# Approximate values from a learned model (not simulated directly)

We ran ML-DFT (r2SCAN) on Ru3Ir on amorphous Al2O3 (remark: a learned potential made the glass; this method failed a lab check) and found that its effective work function is 4.59 eV.
When a TiPb/a-HfO₂ stack, with 2 O/nm² at the interface is calculated with ML-DFT (r2SCAN) (remark: a learned potential made the glass; this method failed a lab check), the effective work function is 3.79 eV.
We ran ML-DFT (r2SCAN) on a crystalline TiTaC₂/a-ZrO₂ stack (remark: a learned potential made the glass; this method failed a lab check) and found that its effective work function is 3.99 eV.
We ran ML-DFT (r2SCAN) on a crystalline Ti₃Mg/a-HfO₂ stack, with 4.5 O/nm² at the interface (remark: a learned potential made the glass; this method failed a lab check) and found that its effective work function is 3.54 eV.
We ran ML-DFT (r2SCAN) on crystalline Nb3HfC4 on amorphous HfO2 (remark: a learned potential made the glass; this method failed a lab check) and found that its effective work function is 4.11 eV.
When a crystalline Mo₃Ta/a-HfSiO₄ stack, with 2 O/nm² at the interface is calculated with ML-DFT (r2SCAN) (remark: a learned potential made the glass; this method failed a lab check), the effective work function is 4.28 eV.
When an AlPt/a-HfSiO₄ stack is calculated with ML-DFT (r2SCAN) (remark: a learned potential made the glass; this method failed a lab check), the effective work function is 4.37 eV.
When a PbRu/a-HfSiO₄ stack is calculated with ML-DFT (r2SCAN) (remark: a learned potential made the glass; this method failed a lab check), the effective work function is 4.29 eV.
We ran ML-DFT (r2SCAN) on a Pd₃Hf/a-SiO₂ stack (remark: a learned potential made the glass; this method failed a lab check) and found that its effective work function is 4.26 eV.
When a crystalline Nb₃NiN₄/a-HfO₂ stack, with 4.5 O/nm² at the interface is calculated with ML-DFT (r2SCAN) (remark: a learned potential made the glass; this method failed a lab check), the effective work function is 4.95 eV.
We ran ML-DFT (r2SCAN) on Pb3Mo on amorphous ZrO2 (remark: a learned potential made the glass; this method failed a lab check) and found that its effective work function is 4.14 eV.
When a Pb₃Y/a-HfO₂ stack, with 4.5 O/nm² at the interface is calculated with ML-DFT (r2SCAN) (remark: a learned potential made the glass; this method failed a lab check), the effective work function is 4.12 eV.
When CaIr on amorphous HfSiO4 is calculated with ML-DFT (r2SCAN) (remark: a learned potential made the glass; this method failed a lab check), the effective work function is 3.73 eV.
When Lu3Ti on amorphous ZrO2 with 2 O/nm² between them is calculated with ML-DFT (r2SCAN) (remark: a learned potential made the glass; this method failed a lab check), the effective work function is 3.52 eV.
We ran ML-DFT (r2SCAN) on a crystalline TaWN₂/a-ZrO₂ stack (remark: a learned potential made the glass; this method failed a lab check) and found that its effective work function is 4.40 eV.
We ran ML-DFT (r2SCAN) on a Cd₃Sn/a-ZrO₂ stack (remark: a learned potential made the glass; this method failed a lab check) and found that its effective work function is 4.02 eV.
We ran ML-DFT (r2SCAN) on a crystalline Be/a-HfSiO₄ stack (remark: a learned potential made the glass; this method failed a lab check) and found that its effective work function is 4.34 eV.
When a crystalline Zr₃Nb/a-Al₂O₃ stack, with 7 O/nm² at the interface is calculated with ML-DFT (r2SCAN) (remark: a learned potential made the glass; this method failed a lab check), the effective work function is 3.48 eV.
We ran ML-DFT (r2SCAN) on a largely disordered Ta₃Sc/a-HfO₂ stack, with 4.5 O/nm² at the interface (remark: a learned potential made the glass; this method failed a lab check) and found that its effective work function is 3.64 eV.
We ran ML-DFT (r2SCAN) on a Nb₃Al/a-ZrO₂ stack, with 4.5 O/nm² at the interface (remark: a learned potential made the glass; this method failed a lab check) and found that its effective work function is 3.94 eV.
When a Si₃Zr/a-ZrO₂ stack is calculated with ML-DFT (r2SCAN) (remark: a learned potential made the glass; this method failed a lab check), the effective work function is 3.89 eV.
We ran ML-DFT (r2SCAN) on crystalline NiRh on amorphous HfO2 with 7 O/nm² between them (remark: a learned potential made the glass; this method failed a lab check) and found that its effective work function is 5.84 eV.
We ran ML-DFT (r2SCAN) on a NbPt/a-Al₂O₃ stack (remark: a learned potential made the glass; this method failed a lab check) and found that its effective work function is 4.37 eV.
When crystalline Ta3Ru on amorphous Al2O3 with 4.5 O/nm² between them is calculated with ML-DFT (r2SCAN) (remark: a learned potential made the glass; this method failed a lab check), the effective work function is 4.22 eV.